Compound & Space group & Theory & Small-sphere absorption in water over the 700–1350 nm range [μm²/μm³] \\
\hline
SrY4Zn5 & P4/mmm & ML-DFT (r2SCAN) & 7.22 \\
HfGa6Zn & P-6m2 & ML-DFT (r2SCAN) & 2.06 \\
Cu3Al2 & R-3m, No. 166 & ML-DFT (r2SCAN) & 5.53 \\
Sc4Ca3 & R-3m, No. 166 & ML-DFT (r2SCAN) & 6.84 \\